# Values estimated by a neural network

CdSe(110) [F-43m]/Cu3VSe4(110) [P-43m] stack; ML-r²SCAN+rVV10 with HSE06 band edges; valence-band edge of CdSe above that of Cu3VSe4 -0.71 eV
Cs2PtC2(10-10) [P-3m1]/ZrSe3(001) [P21/m] stack; ML-r²SCAN+rVV10 with HSE06 band edges; valence-band edge of Cs2PtC2 above that of ZrSe3 0.76 eV
NaBr(100) [Fm-3m]/La2Zr2O7(110) [Fd-3m] stack; ML-r²SCAN+rVV10 with HSE06 band edges; valence-band edge of NaBr above that of La2Zr2O7 0.15 eV
F-43m ZnTe(110) on Fm-3m BaF2(110); ML-r²SCAN+rVV10 with HSE06 band edges; valence-band edge of ZnTe above that of BaF2 4.94 eV
HfSe2(0001) [P-3m1]/Ba3As2O8(0001) [R-3m] stack; ML-r²SCAN+rVV10 with HSE06 band edges; valence-band edge of HfSe2 above that of Ba3As2O8 0.24 eV
SrSe(100) [Fm-3m]/AuI(001) [P42/ncm] stack, lattice match 2; ML-r²SCAN+rVV10 with HSE06 band edges; valence-band edge of SrSe above that of AuI 0.21 eV
R-3c Ga2O3(01-12) on P63mc Ga4GeC4(10-10); ML-r²SCAN+rVV10 with HSE06 band edges; valence-band edge of Ga2O3 above that of Ga4GeC4 -3.03 eV
LaAsTe(001) [Pnma]/SnO(001) [P4/nmm] stack; ML-r²SCAN+rVV10 with HSE06 band edges; valence-band edge of LaAsTe above that of SnO 0.11 eV
MgAl2Se4(0001) [R-3m]/Sb2Te3(0001) [R-3m] stack; ML-r²SCAN+rVV10 with HSE06 band edges; valence-band edge of MgAl2Se4 above that of Sb2Te3 -0.64 eV
InGaSb2(001) [P-4m2] [zincblende (100)]/Na2Te(110) [Fm-3m] stack; ML-r²SCAN+rVV10 with HSE06 band edges; valence-band edge of InGaSb2 above that of Na2Te 1.72 eV
SrCaSn(101) [Pnma]/Ga3PO7(11-20) [R3m] stack; ML-r²SCAN+rVV10 with HSE06 band edges; valence-band edge of SrCaSn above that of Ga3PO7 4.21 eV
InGaAs2(001) [P-4m2] [zincblende (100)]/SnSe(100) [Pnma] stack; ML-r²SCAN+rVV10 with HSE06 band edges; valence-band edge of InGaAs2 above that of SnSe 0.41 eV
BaAu2O4(110) [I41/a]/CaIn2P2(10-10) [P63/mmc] stack; ML-r²SCAN+rVV10 with HSE06 band edges; valence-band edge of BaAu2O4 above that of CaIn2P2 -2.33 eV
Ca3WO6(10-1) [P21/c]/BaTiO3(100) [Amm2] stack; ML-r²SCAN+rVV10 with HSE06 band edges; valence-band edge of Ca3WO6 above that of BaTiO3 -0.31 eV
InTaO4(010) [P2/c]/MgS(100) [Fm-3m] stack; ML-r²SCAN+rVV10 with HSE06 band edges; valence-band edge of InTaO4 above that of MgS -1.97 eV
HfS2(0001) [P-3m1]/ZrGeO4(112) [I41/a] stack; ML-r²SCAN+rVV10 with HSE06 band edges; valence-band edge of HfS2 above that of ZrGeO4 1.90 eV